Surrogate-model predictions

| Formula | Space group | Case | Method | Result |
|---|---|---|---|---|
| C | Fd-3m | Ga_C substitution paired with the carbon vacancy | ML-HSE06 | energy released by the reaction Ga_C(-1) + v_C(-1) → Ga_C–v_C(-2) 5.99 eV |
| zinc-blende ZnSe | - | complex of oxygen at a selenium site and a chlorine interstitial | surrogate HSE06 | Fermi-level-dependent binding energy at the valence band's top 0.65 eV |